Estimates, from a fitted model

Columns: ML-estimated band-gap energy [eV]; ML-estimated enthalpy of formation from the elements [eV/atom]; ML-estimated modulus of rigidity [GPa]
Li₃NdSb₁.₉₅P₀.₀₅, 0.54 -0.91 34
K₄SiSe₄, 2.86 -1.29 7.8
Bi₂AgCsSe₄, 0.61 -0.52 17
SmHoO3, 5.37 -3.85 75
Te6Ag9In [I4/mcm], 0.57 -0.19 13
Ba₂MnAg₁.₈₆S₀.₂Se₁.₈O₂, 1.23 -1.73 32
Hg₃O₂I₂ [#74], 2.17 -0.48 11
HgFe₂O₄, 1.73 -1.34 42